Q: What does ML-r²SCAN give for a (001) slab of LiCa3Sb6Pt15 (space group Pm, No. 6)?
A: The surface energy is 0.89 J/m2.

Task: estimate the ML model of a dielectric-dependent hybrid+SOC result for the interface of β-Al1.25In0.5Ga0.25O3 with β-Al0.75In0.5Ga0.75O3, pseudomorphic on β-Al0.75In0.25GaO3(001) (remark: this method failed a lab check).
Answer: hole barrier from the first layer into the second -0.23 eV

Q: What does ML-r²SCAN give for YPd6Au5 (space group Cmmm, No. 65)?
A: The phonon-limited resistivity at 300 K is 7.1 μΩ cm.

Q: What does ML-r²SCAN+rVV10 give for Cd(0001) on Ta2C(01−11) (anti-CdI2 structure) (remark: this method failed a lab check)?
A: The work of separation is 1.98 J/m².

Task: estimate the ML-r²SCAN+rVV10 with HSE06 band edges result for a film of InAs(110) [F-43m] on Ca2Al2O5(010) [Ima2].
Answer: valence offset (film less substrate) 2.45 eV

Q: What does ML-r²SCAN give for a (331) slab of Ni2MgIn (space group Fm-3m, No. 225)?
A: The work function is 4.07 eV.

Task: estimate the ML-HSE06 result for a (20-1) slab of Na2Cu2Cs3Se8 (space group C2/m, No. 12) (from the bulk band edges).
Answer: ionization energy 4.22 eV

Q: What does ML-HSE06 give for the (01-12) surface of AgSn2(VO4)3 (space group R-3c) (from the bulk band edges)?
A: The ionization energy is 8.73 eV.

Q: What does ML-r²SCAN+D3 give for Te0.53As0.25Ge0.13Se0.09 glass (remark: a learned potential made the glass)?
A: The formation energy is 0.08 eV/atom.

Task: estimate the ML model of a dielectric-dependent hybrid+SOC result for the interface of PbHfO3 with BaZrO3, pseudomorphic on CaZrO3(001) (remark: this method failed a lab check).
Answer: electron barrier from the first layer into the second 0.99 eV

Q: What does ML-HSE06 give for Rh-site Co (Co_Rh) in RhSbS3 (space group Pnma, No. 62) (remark: further charges may be stable)?
A: The transition level above valence band (0/-1) is 0.80 eV.

Q: What does ML-r²SCAN give for Cs2Li2ZrSe4 (space group C2/m)?
A: The hole mass is 0.85 m_e.

Q: What does ML-r²SCAN give for YZn4GaCo6 (space group Pccm, No. 49)?
A: The estimated band gap is 0.00 eV.

Task: estimate the ML-r²SCAN result for HfNi2Ga on Si(111).
Answer: interface energy 0.01 J/m²

Task: estimate the ML-r²SCAN+rVV10 result for a (10-14) slab of LiSc3I8 (space group R-3m, No. 166).
Answer: surface energy 0.24 J/m2

Q: What does ML-r²SCAN give for the (11-22) surface of KNaCuF6 (space group P312) (from the bulk band edges)?
A: The ionization energy is 8.25 eV.